formula & space group & case & functional & remark & result \\
\hline
Al₀.₀₆₂₅Ga₀.₉₃₇₅As₀.₆₂₅P₀.₃₇₅/AlAsP (P content 25%) heterostructure on a (001) GaAs substrate & - & - & ML-HSE06 + spin-orbit coupling & this method failed a lab check & VBO (Al₀.₀₆₂₅Ga₀.₉₃₇₅As₀.₆₂₅P₀.₃₇₅ − AlAs₀.₇₅P₀.₂₅) 0.53 eV \\
LiCaZnF6 & P-31c & - & ML-HSE06 & - & estimated electronic band gap 0.00 eV \\
WC & I41/amd & (112) surface & ML-PBEsol & - & surface formation energy 3.04 J m-2 \\
rhombohedral Nb₂Ra₃O₈ & R3̄m & - & ML-r2SCAN+rVV10, quasi-harmonic to first order & - & mean linear thermal expansion coefficient at 300 K from r2SCAN 13.5 ×10⁻⁶ K⁻¹ \\
MoO₃ (100) (molybdite type) with an Ag (111) overlayer & - & - & ML-r2SCAN+rVV10 with HSE06 band edges & - & ΦBn 0.41 eV \\
orthorhombic MnNaF₅ & Pmmn & - & ML-r2SCAN+U & - & mh* 7.8 m0 \\
BiScO₃/SrHf₀.₂₅Ti₀.₇₅O₃ heterostructure on a (001) SrTiO₃ substrate & - & - & an ML model of a dielectric-dependent hybrid + spin-orbit coupling & this method failed a lab check & VBO (BiScO₃ − SrHf₀.₂₅Ti₀.₇₅O₃) 0.95 eV \\
Hf₂Ga₃ on top of Cd₂SeTe (001) & - & - & ML-r2SCAN & - & interface energy E_int 0.46 J m-2 \\
crystalline AuMo/HfO₂ gate stack & - & - & ML-r2SCAN & a learned potential made the glass & unrelaxed interfacial separation energy per unit area 1.91 J m-2 \\
glassy Ge–Sb–Te–Se (51 at.% Ge, 5 at.% Sb, 28 at.% Te and 16 at.% Se) & - & - & ML-r2SCAN+rVV10 & a learned potential made the glass & material density 5.32 g/cm³ \\
trigonal NbAlO₃ & P321 & - & ML-r2SCAN & - & average electron effective mass 2.29 m0 \\
glassy silicon tantalum titanium oxide (Ta/(Si+Ta+Ti) = 0.17, Ti/(Si+Ta+Ti) = 0.05) & - & - & ML-HSE06 & a learned potential made the glass & estimated E_gap (incl. tail states) 5.32 eV \\